ML-r2SCAN+rVV10 gives Mo(110) on anti-anatase-structured Mo2N(101) (remark: this method failed a lab check) a work of interfacial separation per unit area of 4.63 J m-2.

ML-HSE06 hybrid DFT predicts that CuSn6RuN7O4 (Pmmm, #47) has an estimated band gap of 0.10 eV.